* GaPt (Pm-3m): ML-r2SCAN vibrational Helmholtz energy A_vib at 1000 K -518 meV/atom